Crystal  Space group  Theory  Estimated bandgap energy [eV]
Ni2AgAl3  P4/mmm  ML-DFT-r2SCAN  0.00